Rough figures, taken from calculations and perturbed at random

Crystal & Space group & Case & Method & Remark & Ε(-5/-6) − E_V [eV] \\
\hline
HfO2 & Pca21 & complex of substitutional La on the Hf sublattice and Ta at a Hf site & approximate HSE06 & some electrons of La_Hf–Ta_Hf(-5) may be the host's own; La_Hf–Ta_Hf(-5) may not be converged; some electrons of La_Hf–Ta_Hf(-6) may be the host's own; La_Hf–Ta_Hf(-6) may not be converged & 5.86 \\